Surrogate-model predictions

ML-HSE06 hybrid DFT run on beta-Si3N4, zirconium-niobium pair (Zr_Si–Nb_Si) finished: binding energy (positive if they attract) (between neutral defects) = 0.41 eV
ML-HSE06 hybrid DFT run on polar orthorhombic HfO2 in Pca21, vacancy-lithium pair (V_O–Li_Hf) finished: binding energy (positive if they attract) (Li_Hf(-1) + v_O(+2) → Li_Hf–v_O(+1)) = 1.76 eV
ML-estimated HSE06 hybrid DFT run on AlN, manganese-lithium pair (Mn_Al–Li_Al) finished: binding energy (positive if they attract) (Fermi level at the conduction band's bottom) = -1.06 eV
ML-HSE06 hybrid DFT run on Si, beryllium-zinc pair (Be_i–Zn_Si) finished: binding energy (positive if they attract) (Fermi level at mid-gap) = 2.15 eV
ML-predicted HSE06 hybrid DFT run on m-ZrO2, vacancy-selenium pair (V_Zr–Se_O) finished: binding energy (positive if they attract) (Se_O(0) + v_Zr(-4) → Se_O–v_Zr(-4)) = 1.63 eV
ML-HSE06 hybrid DFT run on C in Fd-3m, fluorine-germanium pair (F_i–Ge_C) finished: binding energy (positive if they attract) (Ge_C(0) + F_i(-1) → Ge_C–F_i(-1)) = -0.27 eV
ML-estimated HSE06 hybrid DFT run on 4H-SiC, manganese-beryllium pair (Mn_i–Be_Si) finished: binding energy (positive if they attract) (between neutral defects) = 4.92 eV
estimated HSE06 hybrid DFT run on cubic Sc2O3, sodium-zinc pair (Na_i–Zn_Sc) finished: binding energy (positive if they attract) (Fermi level at mid-gap) = 0.82 eV
estimated HSE06 hybrid DFT run on α-SnO in P4/nmm, Sc on Sn's site next to interstitial Na finished: binding energy (positive if they attract) (Fermi level at the valence band's top) = -0.16 eV
ML-predicted HSE06 hybrid DFT run on rutile GeO2, manganese-manganese pair (Mn_i–Mn_Ge) finished: binding energy (positive if they attract) (Mn_Ge(+1) + Mn_i(+3) → Mn_Ge–Mn_i(+4)) = -0.06 eV
estimated HSE06 hybrid DFT run on 2H-WS2, sulfur-molybdenum pair (S_i–Mo_W) finished: binding energy (positive if they attract) (Fermi level at the valence band's top) = 0.17 eV
ML-predicted HSE06 hybrid DFT run on GaN, selenium-indium pair (Se_N–In_Ga) finished: binding energy (positive if they attract) (In_Ga(0) + Se_N(+1) → In_Ga–Se_N(+1)) = -0.19 eV
estimated HSE06 hybrid DFT run on InGaZnO4 in P2/m, vacancy-iron pair (V_Zn–Fe_Zn), long-range-ordered alloy finished: binding energy (positive if they attract) (Fe_Zn(+1) + v_Zn(-2) → Fe_Zn–v_Zn(-1)) = 0.95 eV
estimated HSE06 hybrid DFT run on c-In2O3, tantalum-carbon pair (Ta_In–C_O) finished: binding energy (positive if they attract) (Fermi level at the conduction band's bottom) = 0.74 eV
surrogate HSE06 hybrid DFT run on ZnO, lithium-beryllium pair (Li_Zn–Be_Zn) finished: binding energy (positive if they attract) (Be_Zn(0) + Li_Zn(-1) → Be_Zn–Li_Zn(-1)) = 0.03 eV
ML-predicted HSE06 hybrid DFT run on α-quartz SiO2 in P3221, Sr on Si's site next to Zr on Si's site finished: binding energy (positive if they attract) (Fermi level at the conduction band's bottom) = -0.18 eV
surrogate HSE06 hybrid DFT run on hexagonal La2O3 in P-3m1, Zn on La's site next to a vacancy of O finished: binding energy (positive if they attract) (Zn_La(-1) + v_O(+2) → Zn_La–v_O(+1)) = 0.95 eV
ML-estimated HSE06 hybrid DFT run on rutile TiO2, chromium-niobium pair (Cr_i–Nb_Ti) finished: binding energy (positive if they attract) (Nb_Ti(+1) + Cr_i(+3) + h⁺ → Nb_Ti–Cr_i(+5)) = -0.12 eV
estimated HSE06 hybrid DFT run on α-Al2O3 in R-3c, rhenium-nitrogen pair (Re_Al–N_O) finished: binding energy (positive if they attract) (Fermi level at the valence band's top) = -3.17 eV
ML-predicted HSE06 hybrid DFT run on β-Ga2O3, bromine-aluminum pair (Br_O–Al_Ga) finished: binding energy (positive if they attract) (Al_Ga(0) + Br_O(+1) → Al_Ga–Br_O(+1)) = -0.06 eV
ML-estimated HSE06 hybrid DFT run on GaAs, nitrogen-manganese pair (N_i–Mn_i) finished: binding energy (positive if they attract) (Fermi level at mid-gap) = 1.49 eV
estimated HSE06 hybrid DFT run on cubic BAs, vacancy-gallium pair (V_B–Ga_B) finished: binding energy (positive if they attract) (Ga_B(0) + v_B(-3) → Ga_B–v_B(-3)) = 0.36 eV
ML-predicted HSE06 hybrid DFT run on HfSiO4 in I41/amd, vanadium at an interstitial site neighboring a boron-on-silicon substitution finished: binding energy (positive if they attract) (B_Si(-1) + vanadium_i(+3) → B_Si–vanadium_i(+2)) = 2.82 eV
estimated HSE06 hybrid DFT run on Ge, fluorine-boron pair (F_i–B_Ge) finished: binding energy (positive if they attract) (between neutral defects) = 0.96 eV
ML-predicted HSE06 hybrid DFT run on ZrSiO4 in I41/amd, vacancy-sodium pair (V_Zr–Na_Si) finished: binding energy (positive if they attract) (Fermi level at the valence band's top) = 2.06 eV
surrogate HSE06 hybrid DFT run on CuAu-I ordered InGaAs2 in P-4m2, Ca on Ga's site next to Sn on In's site, an ordered alloy finished: binding energy (positive if they attract) (Ca_Ga(-1) + Sn_In(+1) → Ca_Ga–Sn_In(0)) = 0.29 eV
estimated HSE06 hybrid DFT run on ZnSe, silicon-fluorine pair (Si_Zn–F_Se) finished: binding energy (positive if they attract) (F_Se(+1) + Si_Zn(+2) → F_Se–Si_Zn(+3)) = -0.47 eV
surrogate HSE06 hybrid DFT run on cubic Y2O3 in Ia-3, selenium-gallium pair (Se_O–Ga_Y) finished: binding energy (positive if they attract) (between neutral defects) = 1.27 eV
ML-estimated HSE06 hybrid DFT run on hexagonal BN, yttrium-gallium pair (Y_B–Ga_N) finished: binding energy (positive if they attract) (Ga_N(-1) + Y_B(0) → Ga_N–Y_B(-1)) = 1.52 eV
surrogate HSE06 hybrid DFT run on Si2N2O in Cmc21, Hf on Si's site next to O on N's site finished: binding energy (positive if they attract) (Hf_Si(0) + O_N(-1) → Hf_Si–O_N(-1)) = 1.36 eV
ML-HSE06 hybrid DFT run on ordered Hf0.5Zr0.5O2 in Pc, silicon-barium pair (Si_Hf–Ba_Hf), long-range-ordered alloy finished: binding energy (positive if they attract) (between neutral defects) = 1.78 eV
estimated HSE06 hybrid DFT run on ZnTe, hydrogen-copper pair (H_i–Cu_i) finished: binding energy (positive if they attract) (Cu_i(+1) + H_i(-1) → Cu_i–H_i(0)) = 0.79 eV